Learned estimates of DFT results.

With ML-r²SCAN, we obtain for intermetallic CaPtCu (No. 74) a bulk elastic modulus of 113 GPa.